Estimated by a model fitted to DFT

{"compound": "gallium(111) grown on copper aluminum disulfide (110)", "method": "surrogate r2SCAN+rVV10", "remark": "this method failed a lab check: work of separation", "work per unit area to separate the interface into two free surfaces [J/m^2]": 0.79}
{"compound": "Fm-3m TiC(100) on I-4 Cu2ZnGeTe4(100)", "method": "surrogate r2SCAN+rVV10", "remark": "this method failed a lab check: work of separation", "work per unit area to separate the interface into two free surfaces [J/m^2]": 0.48}
{"compound": "zirconium(0001) grown on lanthanum lutetium oxide (100)", "method": "surrogate r2SCAN+rVV10", "remark": "this method failed a lab check: work of separation", "work per unit area to separate the interface into two free surfaces [J/m^2]": 2.18}
{"compound": "RbLaO₂(0001) grown on ε-GaSe(0001)", "method": "surrogate r2SCAN+rVV10", "work per unit area to separate the interface into two free surfaces [J/m^2]": 0.22}
{"compound": "Y₅Si₃(10-10) grown on hexagonal niobium nitride (10-12)", "method": "surrogate r2SCAN+rVV10", "work per unit area to separate the interface into two free surfaces [J/m^2]": 3.7}
{"compound": "platinum(111) deposited on titanium monosilicide (210)", "method": "surrogate r2SCAN+rVV10", "remark": "this method has passed no lab check, and failed one on pairs that react", "reversible work per unit area to separate the interface into two free surfaces [J/m^2]": 4.33}
{"compound": "indium phosphide (100) grown on hexagonal molybdenum disulfide (0001)", "method": "surrogate r2SCAN+rVV10", "work per unit area to separate the interface into two free surfaces [J/m^2]": 0.29}
{"compound": "thallium tetrafluoroaluminate (001) grown on ScAlN₂(010) [wurtzite (10-10)]", "method": "surrogate r2SCAN+rVV10", "work per unit area to separate the interface into two free surfaces [J/m^2]": 0.64}
{"compound": "R-3m Bi4Se3(0001) on Pnnm NiSb2(110)", "method": "surrogate r2SCAN+rVV10", "work per unit area to separate the interface into two free surfaces [J/m^2]": 0.92}
{"compound": "tantalum tetratelluride (100) grown on ThNi₂(0001)", "method": "surrogate r2SCAN+rVV10", "work per unit area to separate the interface into two free surfaces [J/m^2]": 1.84}
{"compound": "tungsten disilicide (101) grown on AlB2-type yttrium disilicide (10-11)", "method": "surrogate r2SCAN+rVV10", "work per unit area to separate the interface into two free surfaces [J/m^2]": 2.03}
{"compound": "Fm-3m LaS(100) on P4/mmm Sr2Nb5O9(001)", "method": "surrogate r2SCAN+rVV10", "work per unit area to separate the interface into two free surfaces [J/m^2]": 2.14}
{"compound": "Fm-3m Au(110) on I-42m Cu2CdGeTe4(110)", "method": "surrogate r2SCAN+rVV10", "remark": "this method failed a lab check: work of separation", "work per unit area to separate the interface into two free surfaces [J/m^2]": 1.32}
{"compound": "zirconium monogermanide (001) grown on sodium oxide (110)", "method": "surrogate r2SCAN+rVV10", "remark": "this method failed a lab check: work of separation", "work per unit area to separate the interface into two free surfaces [J/m^2]": 1.76}
{"compound": "Pd₃Sn(111) grown on MgPd(111)", "method": "surrogate r2SCAN+rVV10", "work per unit area to separate the interface into two free surfaces [J/m^2]": 2.68}
{"compound": "Pm-3m ScPt(110) on Fm-3m Pt(100)", "method": "surrogate r2SCAN+rVV10", "work per unit area to separate the interface into two free surfaces [J/m^2]": 4.81}
{"compound": "cadmium oxide (100) grown on ε-GaSe(0001)", "method": "surrogate r2SCAN+rVV10", "work per unit area to separate the interface into two free surfaces [J/m^2]": 0.45}
{"compound": "iridium monosilicide (011) grown on Bi₂Te₂S(0001)", "method": "surrogate r2SCAN+rVV10", "remark": "this method failed a lab check: work of separation", "work per unit area to separate the interface into two free surfaces [J/m^2]": 0.56}
{"compound": "zirconium disilicide (001) grown on SrZn₂P₂(0001)", "method": "surrogate r2SCAN+rVV10", "remark": "this method failed a lab check: work of separation", "work per unit area to separate the interface into two free surfaces [J/m^2]": 1.24}
{"compound": "I4/mmm HfH2(112) on P63/mmc Ta2AlC(0001)", "method": "surrogate r2SCAN+rVV10", "work per unit area to separate the interface into two free surfaces [J/m^2]": 3.02}
{"compound": "dimolybdenum nitride (100) grown on TiAlN₂(110) [rock salt (100)]", "method": "surrogate r2SCAN+rVV10", "work per unit area to separate the interface into two free surfaces [J/m^2]": 4.13}
{"compound": "Fd-3m YIr2(111) on C2/c ZnSiO3(100)", "method": "surrogate r2SCAN+rVV10", "remark": "this method failed a lab check: work of separation", "work per unit area to separate the interface into two free surfaces [J/m^2]": 3.26}
{"compound": "potassium lutetium sulfide (10-14) grown on Cu₂HgSiTe₄(110)", "method": "surrogate r2SCAN+rVV10", "work per unit area to separate the interface into two free surfaces [J/m^2]": 0.51}
{"compound": "BaAgSb(0001) grown on calcium cyanamide (11-20)", "method": "surrogate r2SCAN+rVV10", "work per unit area to separate the interface into two free surfaces [J/m^2]": 0.37}
{"compound": "cubic lead titanate (110) grown on molybdenum trioxide (100)", "method": "surrogate r2SCAN+rVV10", "work per unit area to separate the interface into two free surfaces [J/m^2]": 0.53}
{"compound": "tungsten disilicide (001) grown on tantalum diboride (0001)", "method": "surrogate r2SCAN+rVV10", "work per unit area to separate the interface into two free surfaces [J/m^2]": 4.63}
{"compound": "AgCd₂GaS₄(010) grown on LaAsTe(101)", "method": "surrogate r2SCAN+rVV10", "work per unit area to separate the interface into two free surfaces [J/m^2]": 0.84}
{"compound": "dihafnium silicide (211) grown on scandium monosilicide (010)", "method": "surrogate r2SCAN+rVV10", "work per unit area to separate the interface into two free surfaces [J/m^2]": 2.92}
{"compound": "potassium(110) deposited on Ti-terminated pentatitanium trisilicide (10−11)", "method": "surrogate r2SCAN+rVV10", "remark": "this method has passed no lab check, and failed one on pairs that react", "reversible work per unit area to separate the interface into two free surfaces [J/m^2]": 0.91}
{"compound": "Cmcm Hf3AlN(010) on Pm-3m HoTl(111)", "method": "surrogate r2SCAN+rVV10", "work per unit area to separate the interface into two free surfaces [J/m^2]": 3}
{"compound": "nickel antimonide (10-10) grown on thorium(100)", "method": "surrogate r2SCAN+rVV10", "work per unit area to separate the interface into two free surfaces [J/m^2]": 2.3}
{"compound": "indium(101) grown on barium magnesium niobate (01-11)", "method": "surrogate r2SCAN+rVV10", "remark": "this method failed a lab check: work of separation", "work per unit area to separate the interface into two free surfaces [J/m^2]": 0.75}